In place of calculations or measurements, all entries below give a machine-learned model's estimate of what the named method would yield. Some random noise has been added.

As for a pair of adjacent defects in SiGe comprising one Al atom in place of a host Ge atom and the Al-on-Ge substitution, the binding energy (drop in energy from two distant neutral defects to one neutral pair) with ML-predicted HSE06 comes out at 0.6 eV.
Question: For an extra O atom between lattice sites held at the P3V cluster in Ge, what is the interstitial detachment energy (cost of moving the added interstitial far from the cluster, all species neutral) in ML-predicted HSE06? Answer: 1.43 eV.
At the ML-predicted HSE06 level, the pair binding energy (energy of the isolated neutral defects minus that of the neutral pair) for a single Sn atom replacing Si in the first coordination shell of an interstitial Ta atom in SiGe (F-43m) is 0.0 eV.
For reference, the ML-predicted HSE06 overall cluster binding energy (all species neutral, positive when more stable than the fully separated parts) for a vacant site bordered by one In and two Be in substitutional positions in Ge is about 2.2 eV.
[ML-predicted HSE06] The defect binding energy (pair and separate parts all uncharged, positive means bound) for the Cl-on-Si substitution as a nearest neighbour of Nb substituting for Si in silicon is 2.3 eV.
